magnesium aluminate (110) [Fd3̄m] covered by hafnium oxide (110) [Pca2₁] / ML-r2SCAN+rVV10 with HSE06 band edges / VBO (film − the substrate): 0.1 eV
Ra2Mg3Au6Se18 (P1) / ML-r2SCAN+rVV10 (remark: without LO-TO splitting) / highest Γ-point phonon frequency: 295 cm^-1
Pnma PdSi(011) on I-42d CuInSe2(110) / ML-r2SCAN+rVV10 (remark: this method failed a lab check) / interface separation energy: 1.2 J m-2
Ti₄CdBi₂ (I4/mcm, no. 140), (112) face / ML-r2SCAN+rVV10 / E_vac − E_F: 3.9 eV
Tl₄FeO₄ (P4₂/n, no. 86) / ML-r2SCAN+rVV10 / bulk elastic modulus: 25 GPa
SrScAlTiO₆ (P2₁/c, no. 14), neutral vacancy on the oxygen sublattice, under oxygen-rich conditions / ML-r2SCAN meta-GGA / formation energy E_f: 6.2 eV
Sc₄MgRuGa₂ (P3̄m1, no. 164) / ML-DFT (PBEsol) / resistivity ρ at 300 K: 54 μΩ cm
Zn₂Mn₃Al (P6₃/mmc, no. 194), (112̄3) face / ML-r2SCAN meta-GGA / γ_surf: 1.5 J m-2
Zr₃VFe₄ (P4/mmm, no. 123) / ML-r2SCAN meta-GGA / free-carrier plasma frequency: 4.0 eV
Zn₆Ga₄Ag₁₀Hg₅ (C2/m, no. 12), (101) face / ML-r2SCAN+rVV10 / γ_surf: 0.9 J m-2
zinc (0001)/ML arsenene / ML-r2SCAN+rVV10 / unrelaxed work of adhesion: 0.5 J m-2
Sr(NO₂)F₃ (P6₃/m, no. 176) / ML-HSE06+D3 / ΔH_f: -1.9 eV/atom